Machine-learning estimates, not calculations

{"compound": "cubic SrPd2(100) on a cubic Xe(100) substrate", "method": "ML-r2SCAN+rVV10", "remark": "this method failed a lab check: work of separation", "work of separation [J/m²]": 0.29}